Estimated by a model fitted to DFT

Crystal	Symmetry	Case	Theory	Result
beta-Si3N4	-	Se_N-Li_i pair	ML-estimated HSE06	association energy for Se_N(+1) + Li_i(+1) → Se_N–Li_i(+2) -0.55 eV
α-quartz SiO2	-	K on Si's site next to P on O's site	surrogate HSE06	binding energy (positive if they attract) (K_Si(-3) + P_O(0) → K_Si–P_O(-3)) 1.46 eV
o-HfO2	Pca21	one N atom in an interstitial position next to a single Ta atom replacing Hf	surrogate HSE06	stabilization energy of the pair in Ta_Hf(+1) + N_i(-1) → Ta_Hf–N_i(0) 0.52 eV
2H-WS2	-	B on the W sublattice next to the W_S substitutional defect	estimated HSE06	binding energy for B_W(-2) + W_S(0) → B_W–W_S(-2) 0.81 eV